Estimated by a model fitted to DFT

surrogate r2SCAN+rVV10 run on tetragonal ditungsten boride (211) grown on fcc lead(111) finished: work of separation = 2.42 J/m²